# Learned estimates of DFT results (not calculations)

| compound | method | remark | mass density ρm [g/cc] |
|---|---|---|---|
| amorphous Ge27Te58S15 | ML-r2SCAN+rVV10 | a learned potential made the glass | 4.94 |
| amorphous La69Ba31 oxide | ML-r2SCAN+rVV10 | a learned potential made the glass | 5.84 |
| La0.11Sb0.31Se0.58 glass | ML-r2SCAN+rVV10 | a learned potential made the glass | 5.37 |
| amorphous La54Hf40Pb6 oxide | ML-r2SCAN+rVV10 | a learned potential made the glass | 7.58 |